Surrogate-model predictions

| Compound | Theory | Remark | Result |
|---|---|---|---|
| fcc Al(110) on top of hexagonal PbI2(0001) [4H polytype] | surrogate r2SCAN+rVV10 | this method failed a lab check: work of separation | work of separation per unit area 0.29 J m-2 |
| tetragonal Mo5Si3(110) on top of cubic FeCo(110) | surrogate r2SCAN+rVV10 | - | work of separation per unit area 4.45 J m-2 |
| InTaO4(−111) with a CuAu(101) overlayer | surrogate r2SCAN+rVV10 | this method failed a lab check: a work of adhesion's change between two substrates | interface separation energy 0.96 J m-2 |
| TiN(001) on TiAl-ended Ti3AlN(001) (antiperovskite structure) | surrogate r2SCAN+rVV10 | this method has passed no lab check, and failed one on pairs that react | interface separation energy 2.12 J m-2 |